Throughout this document, values are a machine-learned model's estimates of what the named functional would produce, not calculations or measurements. Some random noise has been added.

For the pairing energy (isolated neutral defects minus neutral pair, positive if bound) of substitutional H on the Mo site adjacent to the Ta adatom in single-layer MoTe2, estimated hybrid DFT (HSE06) yields 4.2 eV.
We report the estimated DFT (r2SCAN) segregation energy (final minus initial energy as the dopant leaves the semiconductor interior for the best interface site) for In at a site normally held by Ge at the buried interface of La-covered Ge(001) (remark: an idealized interface) as about -1.6 eV.
Estimated r2SCAN+rVV10 relaxed work of separation (cost per unit area of detaching the film, with the impurity on the more favourable face) for the Pd(001)/C-terminated WC(0001) interface after the addition of 8.0 atoms of Al per square nanometre (remark: this method has passed no lab check, and failed one on pairs that react): 2.99 J/m2.
Estimated DFT (r2SCAN) puts the separation energy per unit area (after relaxation, impurity kept on the side that minimizes the energy) for the NiAl(110)/TiC(110) stack with H at a dose of 8.8e14 cm^-2 between the layers (remark: not checked against measurements) at about 1.75 J/m2.
The predicted E<sub>b</sub> for neutral defects (energy cost of separating the pair) for the C-Se pair (C<sub>O</sub>–Se<sub>O</sub>) in θ-alumina, using estimated hybrid DFT (HSE06), is about 0.8 eV.
Estimated hybrid DFT (HSE06) predicts the binding energy (positive if they attract) (between neutral defects) for the C_i-Cu_i associate in alpha-quartz SiO2 (P3_221, No. 154) to be about 3.56 eV.
Checked the estimated hybrid DFT (HSE06) total binding energy for a complex of one vacancy and two C and two B on adjoining lattice sites in Si (remark: all defects neutral) and got 2.4 eV.
Using estimated hybrid DFT (HSE06), we find that the binding energy (positive if they attract) (between neutral defects) for an As-for-O substitution neighboring a Ru-for-Ce substitution in ceria (CeO2) is about 3.9 eV.
In this work, the binding energy of the complex (neutral defects, positive if bound) for interstitial Li next to interstitial Nb in alpha-quartz GeO2 (P3121) at the estimated hybrid DFT (HSE06) level is about 1.70 eV.
In this work, the binding energy (neutral pair from neutral constituents, energy released on pairing) for an interstitial Fe atom complexed with an interstitial vanadium atom in rock-salt MgO at the estimated hybrid DFT (HSE06) level is 4.38 eV.
Modelling the silver–zinc complex (Ag(Si)–Zn(i)) in silicon-I with estimated hybrid DFT (HSE06), one finds that the binding energy of the complex (positive if bound) for neutral pair from neutral constituents is 2.14 eV.
The estimated DFT (r2SCAN) prediction for the interfacial work of separation of the Au(001)-on-B-terminated NbB2(0001) interface carrying O at a dose of 1.4e15 cm^-2 (remark: not checked against measurements) is about 0.2 J/m2.
[estimated hybrid DFT (HSE06)] The interstitial-to-cluster binding energy for the Fe interstitial attached to a single C4V defect in α-germanium (remark: all defects neutral) is 2.27 eV.
If estimated hybrid DFT (HSE06) is used for a vacancy on the oxygen sublattice complexed with interstitial silver in MgO, the resulting pair binding energy (positive means attraction) for neutral pair from neutral constituents is about 5.34 eV.
With the estimated hybrid DFT (HSE06) functional, the binding energy (neutral defects, > 0 is attractive) for Ag on Si's site next to Hf on Si's site in diamond cubic Si (Fd-3m) works out to about 1.3 eV.
